ML estimates for possibly hypothetical materials (not simulated directly)

crystal  theory  remark  result
PbSnO3–BaSn0.25Ti0.75O3 heterointerface grown on SrSnO3(001)  an ML model of a dielectric-dependent hybrid+SOC  this method failed a lab check  conduction band discontinuity ΔE_c (positive if higher in BaSn0.25Ti0.75O3) -0.15 eV
PbZr0.5Hf0.5O3–SrZr0.25Ti0.75O3 heterointerface grown on BaSn0.5Ti0.5O3(001)  an ML model of a dielectric-dependent hybrid+SOC  this method failed a lab check  conduction band discontinuity ΔE_c (positive if higher in SrZr0.25Ti0.75O3) -0.45 eV
β-AlIn0.25Ga0.75O3–β-Al0.5In0.5GaO3 heterointerface grown on β-Ga2O3(010)  an ML model of a dielectric-dependent hybrid+SOC  this method failed a lab check  conduction band discontinuity ΔE_c (positive if higher in β-Al0.5In0.5GaO3) -0.74 eV
KNbO3–KTa0.5Sb0.5O3 heterointerface grown on BaSnO3(001)  an ML model of a dielectric-dependent hybrid+SOC  this method failed a lab check  conduction band discontinuity ΔE_c (positive if higher in KTa0.5Sb0.5O3) 1.18 eV
β-(In0.25Ga0.75)2O3–β-(Al0.625Ga0.375)2O3 heterointerface grown on β-Al0.5In0.25Ga1.25O3(010)  an ML model of a dielectric-dependent hybrid+SOC  this method failed a lab check  conduction band discontinuity ΔE_c (positive if higher in β-Al1.25Ga0.75O3) 1.72 eV
β-(In0.125Ga0.875)2O3–β-(Al0.625Ga0.375)2O3 heterointerface grown on β-In0.5Ga1.5O3(001)  an ML model of a dielectric-dependent hybrid+SOC  this method failed a lab check  conduction band discontinuity ΔE_c (positive if higher in β-Al1.25Ga0.75O3) 1.07 eV
β-Al1.5In0.25Ga0.25O3–β-Al0.25In0.25Ga1.5O3 heterointerface grown on β-Al1.5In0.5O3(010)  an ML model of a dielectric-dependent hybrid+SOC  this method failed a lab check  conduction band discontinuity ΔE_c (positive if higher in β-Al0.25In0.25Ga1.5O3) -0.98 eV
β-(In0.25Ga0.75)2O3–β-Al0.25In0.25Ga1.5O3 heterointerface grown on β-Al0.5Ga1.5O3(−201)  an ML model of a dielectric-dependent hybrid+SOC  this method failed a lab check  conduction band discontinuity ΔE_c (positive if higher in β-Al0.25In0.25Ga1.5O3) 0.30 eV
K0.5Ag0.5NbO3–BaTiO3 heterointerface grown on GdScO3(001)  an ML model of a dielectric-dependent hybrid+SOC  this method failed a lab check  conduction band discontinuity ΔE_c (positive if higher in BaTiO3) 0.40 eV
LaGaO3–Ba0.5Sr0.5TiO3 heterointerface grown on CaZrO3(001)  an ML model of a dielectric-dependent hybrid+SOC  this method failed a lab check  conduction band discontinuity ΔE_c (positive if higher in Ba0.5Sr0.5TiO3) -1.95 eV
SrSn0.25Ti0.75O3–CaZr0.75Ti0.25O3 heterointerface grown on Ba0.5Ca0.5TiO3(001)  an ML model of a dielectric-dependent hybrid+SOC  this method failed a lab check  conduction band discontinuity ΔE_c (positive if higher in CaZr0.75Ti0.25O3) 0.90 eV
β-(Al0.625Ga0.375)2O3–β-Ga2O3 heterointerface grown on β-Al0.25In0.25Ga1.5O3(−201)  an ML model of a dielectric-dependent hybrid+SOC  this method failed a lab check  conduction band discontinuity ΔE_c (positive if higher in β-Ga2O3) -1.01 eV